{"formula": "Y9Sc3Pt10Au14", "sg": "C2/m", "xc": "ML-r²SCAN", "elastic anisotropy (universal index)": 0.50}
{"formula": "Nb3Te6PPb3C4", "sg": "C2", "xc": "ML-r²SCAN", "elastic anisotropy (universal index)": 3.5}